In₂ZnY (No. 71); ML-r²SCAN; bulk/shear modulus ratio 1.64